{"formula": "Cd2(PO4)F", "sg": "C2/c", "xc": "ML-r²SCAN", "energy separation to the next conduction band [eV]": 2.5}
{"formula": "K2ThBr4Cl2", "sg": "C2/m", "xc": "ML-r²SCAN+rVV10", "energy separation to the next conduction band [eV]": 0.1}
{"formula": "LiBa3TaO6", "sg": "R-3c", "xc": "ML-r²SCAN", "energy separation to the next conduction band [eV]": 0.1}
{"formula": "O17H16N4", "sg": "Pc", "xc": "ML-r²SCAN+rVV10", "energy separation to the next conduction band [eV]": 0.0}